Surrogate-model predictions

formula & system & theory & binding energy (positive if they attract) (between neutral defects) [eV] \\
\hline
4H-SiC & Pt–F complex (Pt$_\text{C}$–F$_\text{C}$) & ML-HSE06 & 2.51 \\